Machine-learning estimates, not calculations

Fm-3m PbSe(110) on Pnma GeSe(001)
functional: ML-r²SCAN+rVV10
separation work: 0.44 J/m2

fcc Al(110) grown on hexagonal Li3As(10-10)
functional: ML-r²SCAN+rVV10
remark: this method failed a lab check: work of separation
separation work: 0.84 J/m2

cubic GaAs(100) grown on rhombohedral La4Ti3O12(10-14)
functional: ML-r²SCAN+rVV10
separation work: 1.21 J/m2

Pm-3m ScRh3(110) on P63mc AlN(11-20)
functional: ML-r²SCAN+rVV10
remark: this method failed a lab check: work of separation
separation work: 2.31 J/m2

tetragonal Nb5Te4(100) grown on fcc Pd(100)
functional: ML-r²SCAN+rVV10
separation work: 1.91 J/m2

rhombohedral Al4C3(0001) grown on tetragonal GeO2(101)
functional: ML-r²SCAN+rVV10
separation work: 1.13 J/m2

orthorhombic Ru5Si3(010) grown on orthorhombic SrSn(001)
functional: ML-r²SCAN+rVV10
separation work: 1.97 J/m2

orthorhombic Nb3B4(001) grown on orthorhombic Te2SO7(010)
functional: ML-r²SCAN+rVV10
remark: this method failed a lab check: work of separation
separation work: 1 J/m2

tetragonal Mo2B(101) grown on TiSi2(021) [Cmcm]
functional: ML-r²SCAN+rVV10
separation work: 4.36 J/m2

tetragonal MnIr(101) grown on monoclinic Y2Si2O7(010)
functional: ML-r²SCAN+rVV10
remark: this method failed a lab check: work of separation
separation work: 1.13 J/m2

cubic MgAg(100) grown on hexagonal LiO(10-12)
functional: ML-r²SCAN+rVV10
remark: this method failed a lab check: work of separation
separation work: 5.04 J/m2

tetragonal CuGaS2(110) grown on trigonal MgCl2(0001)
functional: ML-r²SCAN+rVV10
separation work: 0.16 J/m2

I4/m Zr5Te4(100) on P63/mmc NbSe2(0001)
functional: ML-r²SCAN+rVV10
separation work: 0.47 J/m2

Pm-3n Mo3Ga(111) on P42/mmc PtS(100)
functional: ML-r²SCAN+rVV10
remark: this method failed a lab check: work of separation
separation work: 3.41 J/m2

marcasite-type CuSe2(101) grown on hexagonal Cd(0001)
functional: ML-r²SCAN+rVV10
separation work: 0.75 J/m2

rock-salt MgO(100) grown on orthorhombic RuAs2(010)
functional: ML-r²SCAN+rVV10
separation work: 0.46 J/m2

L12 CuAu3(111) grown on cubic ScPd3(111)
functional: ML-r²SCAN+rVV10
separation work: 3.28 J/m2

orthorhombic Pd3S(111) grown on orthorhombic BaH2(001)
functional: ML-r²SCAN+rVV10
remark: this method failed a lab check: work of separation
separation work: 1.93 J/m2

rock-salt ThSe(100) grown on hexagonal BeO(10-10)
functional: ML-r²SCAN+rVV10
remark: this method failed a lab check: work of separation
separation work: 1.19 J/m2

trigonal Er2O2Se(01-11) grown on anti-Ruddlesden-Popper Ca4P2O(110)
functional: ML-r²SCAN+rVV10
separation work: 0.66 J/m2

cubic HfC(100) grown on hexagonal BaNiO3(11-20)
functional: ML-r²SCAN+rVV10
remark: this method failed a lab check: work of separation
separation work: 1.62 J/m2

Ni(111)/Nb2C(0001) interface
functional: ML-r²SCAN+rVV10
remark: this method has passed no lab check, and failed one on pairs that react
ideal work of separation (W_sep): 5.29 J/m2

tetragonal Nb5Si3(110) grown on rock-salt HoS(100)
functional: ML-r²SCAN+rVV10
separation work: 2.17 J/m2

P6/mmm NbAu2(10-10) on I4/mcm CsN3(110)
functional: ML-r²SCAN+rVV10
remark: this method failed a lab check: work of separation
separation work: 0.37 J/m2

La(001)/KTaO3(110) interface
functional: ML-r²SCAN+rVV10
remark: this method failed a lab check: a work of adhesion's change between two substrates
ideal work of separation (W_sep): 1.74 J/m2

P63/mmc Co(0001) on Pnnm CaCl2(110)
functional: ML-r²SCAN+rVV10
remark: this method failed a lab check: work of separation
separation work: 0.5 J/m2

hexagonal YCu5(0001) grown on tetragonal KN3(001)
functional: ML-r²SCAN+rVV10
remark: this method failed a lab check: work of separation
separation work: 0.59 J/m2

C15 HfMo2(111) grown on hexagonal GaN(10-10)
functional: ML-r²SCAN+rVV10
remark: this method failed a lab check: work of separation
separation work: 3.36 J/m2

bcc Ta(110) grown on palmierite-type Sr3V2O8(0001)
functional: ML-r²SCAN+rVV10
remark: this method failed a lab check: work of separation
separation work: 1.17 J/m2

orthorhombic Pd3Te2(110) grown on hexagonal ZnO(10-10)
functional: ML-r²SCAN+rVV10
remark: this method failed a lab check: work of separation
separation work: 1 J/m2

rhombohedral Ni3S2(10-11) grown on rock-salt ThP(100)
functional: ML-r²SCAN+rVV10
separation work: 2.25 J/m2

cubic ZrRu(111) grown on cubic KZnF3(110)
functional: ML-r²SCAN+rVV10
remark: this method failed a lab check: work of separation
separation work: 1.92 J/m2